Surrogate-model predictions

1. zinc-blende GaAs (F-43m), tin atom occupying a gallium site paired with a copper interstitial: estimated HSE06 equilibrium binding energy at mid-gap -0.27 eV
2. wurtzite AlN, Na_Al-O_N complex: estimated HSE06 complex binding energy, Na_Al(-1) + O_N(+1) → Na_Al–O_N(0) 1.73 eV
3. zinc-blende AlAs (F-43m), Ta_Al-Ni_i pair: ML-predicted HSE06 binding energy for E_F pinned at mid-gap 0.27 eV
4. α-quartz SiO2, interstitial F atom next to the O_i defect: ML-estimated HSE06 neutral binding energy 1.91 eV
5. tetragonal SnO, I substituting for O adjacent to one K atom in place of a host Sn atom: ML-predicted HSE06 energy lowering upon pairing, I_O(+1) + K_Sn(-1) + h⁺ → I_O–K_Sn(+1) 0.71 eV
6. wurtzite GaN (P63mc), 1NN complex of an extra Ni atom between lattice sites with one C atom in place of a host Ga atom: estimated HSE06 fixed-charge binding energy (q = +3) 0.31 eV
7. monoclinic ZrO2 (P21/c), complex of Si on the Zr site and a H atom at an interstitial site: ML-estimated HSE06 pair binding energy at total charge +1 0.7 eV
8. β-Ga2O3 (C2/m), Sn on Ga's site next to interstitial Na: estimated HSE06 binding energy, neutral complex from neutral partners -0.27 eV
9. zinc-blende InP, Ga on P's site next to Ga on P's site: ML-estimated HSE06 binding energy (attraction positive) for Ga_P(0) + Ga_P(0) → Ga_P–Ga_P(0) 0.85 eV
10. BN (F-43m), Be in place of one B atom paired with La in place of one B atom: ML-estimated HSE06 binding energy for E_F pinned at the conduction band's bottom -0.06 eV
11. zinc-blende SiGe (F-43m), Cd at a Ge site next to a Se_Ge substitution, an ordered alloy: ML-predicted HSE06 binding energy of the pair in charge state 0 1.32 eV
12. β-Si3N4, nearest-neighbor pair of an extra, interstitial Mn atom and Ti in place of one Si atom: ML-predicted HSE06 binding energy (positive if they attract) (Ti_Si(-1) + Mn_i(0) → Ti_Si–Mn_i(-1)) 0.89 eV
13. bixbyite Y2O3, nearest-neighbor pair of an extra, interstitial Mn atom and La at an Y site: estimated HSE06 binding energy (positive if they attract) (La_Y(0) + Mn_i(+1) → La_Y–Mn_i(+1)) 0.15 eV
14. tetragonal GeO2, nearest-neighbor pair of yttrium substituting for germanium and silicon in place of one germanium atom: ML-estimated HSE06 complex binding energy, Si_Ge(0) + Y_Ge(-1) → Si_Ge–Y_Ge(-1) 0.12 eV
15. rutile TiO2, Zr substituting for Ti paired with a Li atom at an interstitial site: ML-estimated HSE06 binding energy of the complex formed via Zr_Ti(0) + Li_i(+1) → Zr_Ti–Li_i(+1) -0.11 eV
16. wurtzite ZnO (P63mc), Cl_O-O_i complex: ML-estimated HSE06 binding energy for Cl_O(+1) + O_i(0) → Cl_O–O_i(+1) -0.12 eV
17. monoclinic HfO$_{2}$ (P2$_{1}$/c), interstitial vanadium adjacent to interstitial F: ML-hybrid DFT (HSE06) binding energy (positive if they attract) (between neutral defects) 3.3 eV
18. 2H-MoS2 (P63/mmc), Al occupying one Mo site with one Zn atom in place of a host Mo atom as its nearest neighbour: ML-predicted HSE06 binding energy for E_F pinned at mid-gap 0.1 eV
19. zinc-blende GaSb (F-43m), zinc on the gallium site beside calcium substituting for gallium: estimated HSE06 complex binding energy for total charge -2 -0.24 eV
20. 3C-SiC, empty C lattice site directly beside Ge substituting for Si: ML-estimated HSE06 fixed-charge binding energy (q = +1) 0.48 eV
21. Si-I, S occupying one Si site with interstitial Mn as its nearest neighbour: ML-estimated HSE06 binding energy (positive if they attract) (S_Si(+1) + Mn_i(+1) → S_Si–Mn_i(+2)) 0.78 eV
22. fluorite CeO2, Mo in place of one Ce atom paired with a H atom at an interstitial site: ML-predicted HSE06 charge-conserving binding energy for Mo_Ce(-2) + H_i(0) → Mo_Ce–H_i(-2) 0.69 eV
23. cubic In2O3, substitutional S on the O sublattice next to an O_i interstitial: surrogate HSE06 complex binding energy with E_F at the host's own trapped hole's level 0.35 eV
24. rock-salt MgO, S on the O site beside Lu at a Mg site: ML-HSE06 reaction energy gain for Lu_Mg(0) + S_O(0) + e⁻ → Lu_Mg–S_O(-1) 0.39 eV